Estimates, from a fitted model

# ML-estimated Debye temperature [kelvin]; ML-estimated compression modulus [GPa]; ML-estimated average atomic volume [Å³]; ML-estimated enthalpy of formation from the elements [eV/atom]; ML-estimated total thermal conductivity [W/mK]
Bi1 Hf1 Pt1 | 202 135 21.3 -0.72 4.65
Cl1 Er1 Se1 | 197 31.2 27.9 -2.31 3.17
Bi1 Cd1 K1 | 144 22.0 34.8 -0.36 1.34
In1 Ir1 | 228 182 16.49 -0.20 33.7
Al7 Ru1 Y3 | 444 91 19.12 -0.57 15.2
As1 Eu1 Fe2 Sb1 | 223 43.0 20.0 -0.59 2.37
Ca2 O7 Re2 (space group Fd-3m, #227) | 475 175 12.12 -2.36 4.15
Na2MgAu3 | 187 59 20.0 -0.39 46.4
Zr6Al5Ga7 | 441 109 17.70 -0.61 23.2
Nd0.04Lu0.96 (space group P6_3/mmc, #194) | 183 47.9 29.6 -0.11 12.0
As2 Pt3 Sc2 | 246 153 16.99 -1.05 3.32
Ba1 Ni2 Se4 Sn1 | 215 44.5 23.7 -0.81 0.94
Ge2 Pd2 Tb1 | 277 121 17.98 -0.83 22.0
In4 Rh2 Sm5 | 228 72 24.8 -0.72 10.5
Ba2 Cu2 N2 Ni1 Se2 | 235 64 19.21 -0.72 1.64
CrFeCoBi | 231 126 14.95 0.10 5.3
TaSi0.4NiB0.6 | 441 260 11.98 -0.62 13.9
Bi4 La3 Os3 | 183 91 25.7 -0.47 1.42
Cs1 H1 Lu1 O5 P1 | 299 54 14.21 -2.77 1.36
ZrFeB | 534 180 12.56 -0.59 21.6
ScB4Rh4 | 508 250 10.98 -0.61 18.3
Ho1 Os3 Si2 | 339 229 15.57 -0.56 10.6
Ag1 Bi2 Sm1 | 176 64 26.2 -0.60 24.6
BaOP | 259 51 22.5 -2.13 2.03
Au0.1Pd0.9Te2 (space group P-3m1) | 207 63 24.1 -0.29 16.3
Nb0.34V0.66 | 319 185 15.37 -0.09 14.2
SrAg2SnSe4 | 164 36.7 26.5 -0.78 0.494
Ga6 Rh21 Sb2 | 307 211 14.32 -0.35 10.1
Cs3 Nb1 S4 | 142 16.9 35.9 -1.45 0.82
W7Si3 | 411 302 14.41 -0.16 15.0
La1 Mo1 Nb1 Pr1 V1 | 183 73 22.9 0.00 5.1
Cs1 Ir2 O6 | 277 125 14.89 -1.01 4.78